ML estimates for known or invented materials.

ML-r2SCAN meta-GGA run on ZnSe(110)–Zr2Ag interface finished: interfacial energy per unit area (γ_int) = -0.49 J m-2
ML-r2SCAN meta-GGA run on AlSb(110)–Ni2B interface finished: interfacial energy per unit area (γ_int) = 0.80 J m-2